Estimates for ideal, clean interfaces

Within ML-predicted r²SCAN+rVV10, Ag(100) on a CrGeTe<sub>3</sub>(0001) substrate (remark: this method failed a lab check: work of separation) is found to have a work of separation of 0.8 J/m².
SrPd<sub>5</sub>(0001) on a cubic ZrO<sub>2</sub>(111) substrate was studied in ML-predicted r²SCAN+rVV10 (remark: this method failed a lab check: work of separation), where its work of separation equals 1.3 J/m².
PtSi(011) on a ZrGe(001) substrate was studied in ML-predicted r²SCAN+rVV10, where its work of separation equals 2.1 J/m².
Within ML-predicted r²SCAN+rVV10, Pm-3m ScAl3(110) on Ima2 Sr2In2O5(100) (remark: this method failed a lab check: work of separation) is found to have a work of separation of 3.5 J/m².